Estimates, from a fitted model

# ML-estimated enthalpy of formation [eV atom⁻¹]
SrMn2CoP3 | -0.77
LiPO2 | -2.3
V0.86Hf0.14C0.87 | -0.59
GdZn0.04Co0.96O2.968 (Pnma) | -2.6
GdMo2O6 (C2/m) | -2.6
orthorhombic FeCs2 (Pnma, #62) | 0.19
Fe2SbHO5 (P21/c) | -1.5
La2Cr5H6S3O21 | -2.1
cubic Cs4Si23 (Pm-3n, #223) | -0.08
Cu9B2As8 | -0.02
Fe1.906P0.0566O2.2S0.8 | -1.4
SnB | 0.05
Pt3RbK6Br13 | -1.4
Ni3V3NbO13 | -2.1
Re3Li4HS13 | -0.66
FeCeO3 | -2.9
LuN3 | -0.52
Hf0.98Y0.02O2 | -3.9
Ti7As4 | -1.0
FeRbTeSe2 | -0.65
Si5Sb3Se | -0.10
Cu3Ta2 | 0.02
HAuF4 | -1.3
Hf2MnSi2N2O12 | -2.5
GeC | 0.12
Al2GaNi (Pm-3m) | -0.41
Ge3C2Br2F18 | -2.1
CoAg2GeO4 | -1.1
P5F3 | -1.1
RhPrS3 | -1.5
GdZn0.1Co0.9O2.968 | -2.6
La2Te5 | -1.3